| compound | symmetry | system | functional | remark | result |
|---|---|---|---|---|---|
| BiSb7Te12 | C2/m | Hf replacing Sb | an ML model of the study of a defect (r²SCAN+rVV10, against HSE06's band edges) | further charges may be stable | defect's formation energy in mid-gap, under the growth that favours it 0.61 eV |
| HfNa2TeO6 | P2_1/c | - | ML-r²SCAN | - | shear modulus 102 GPa |
| InRhCa | Pnma | Ca/In site exchange, charge: 0 | ML-r²SCAN | - | energy to exchange two nearby atoms 1.23 eV |
| Sb16P79In5 glass | - | - | ML-r²SCAN+rVV10 | a learned potential made the glass | formation energy 0.05 eV/atom |